Estimated by a model fitted to DFT

## Ir3Si4(100) on top of TaMoN(001)
ML-estimated r2SCAN+rVV10 results
work of separation (WoS): 2.03 J/m2

## Fm-3m Ir(110) on Pnma LaGaO3(110)
ML-estimated r2SCAN+rVV10 results
remark: this method failed a lab check: work of separation
work of separation (WoS): 1.66 J/m2

## Ti5Al2C3(0001) on top of WN(0001)
ML-estimated r2SCAN+rVV10 results
work of separation (WoS): 6.52 J/m2

## Ti(0001) on top of TlSbTe2(0001)
ML-estimated r2SCAN+rVV10 results
remark: this method failed a lab check: work of separation
work of separation (WoS): 1.85 J/m2

## Pnma LaLuO3(100) on P31c Ge3N4(10-10)
ML-estimated r2SCAN+rVV10 results
work of separation (WoS): 2.3 J/m2

## bcc W(110) on top of Ni3Si(110)
ML-estimated r2SCAN+rVV10 results
work of separation (WoS): 5.09 J/m2

## Fd-3m LaNi2(111) on P63/mmc Li3As(0001)
ML-estimated r2SCAN+rVV10 results
remark: this method failed a lab check: work of separation
work of separation (WoS): 1.41 J/m2

## R-3c Ga2O3(01-12) on P42/mnm MgF2(110)
ML-estimated r2SCAN+rVV10 results
work of separation (WoS): 0.87 J/m2

## V3S(101) on top of Si2N2O(110)
ML-estimated r2SCAN+rVV10 results
remark: this method failed a lab check: work of separation
work of separation (WoS): 2.82 J/m2

## Pnma LaGaO3(100) on F-43m VFeSb(110)
ML-estimated r2SCAN+rVV10 results
work of separation (WoS): 2.25 J/m2

## SnF3(110) on top of HfS3(001)
ML-estimated r2SCAN+rVV10 results
work of separation (WoS): 0.13 J/m2

## LaPd3(100) on top of CaWO4(001)
ML-estimated r2SCAN+rVV10 results
remark: this method failed a lab check: work of separation
work of separation (WoS): 0.84 J/m2